Machine-learning estimates, not calculations

| compound | functional | remark | ideal work of separation (W_sep) [J m-2] |
|---|---|---|---|
| hexagonal Pm(0001) on top of hexagonal BeO(0001)A | estimated r²SCAN+rVV10 | this method failed a lab check: work of separation | 1.63 |
| hexagonal Al5C3N(0001) on top of hexagonal InGaO3(0001) | estimated r²SCAN+rVV10 | - | 1.31 |